{"compound": "In1 Ni2 V1", "space_group": "Fm3̄m, no. 225", "system": "neutral Ni vacancy defect, Ni-rich regime", "method": "ML-r2SCAN meta-GGA", "E_form [eV]": 0.51}
{"compound": "CuSbS3", "space_group": "R-3", "system": "Si on Sb's site", "method": "ML-r²SCAN+rVV10 with HSE06 band edges", "remark": "further charges may be stable", "(-/0) level relative to the valence band maximum [eV]": 0.18}